* monoclinic K5TlBi4S10 [P2_1]: ML-r2SCAN and r2SCAN+rVV10 refractive index 2.63
* monoclinic dibasic lead sulfate [P2_1/m]: ML-r2SCAN+SOC valence spin splitting 0.00 meV
* BaCa24Zn7In8 [Cmcm]: ML-r²SCAN interband ε2 (1.25 eV) 29.2
* trigonal KYSrCl6 [P-31c]: ML-HSE06 estimated least direct gap 6.81 eV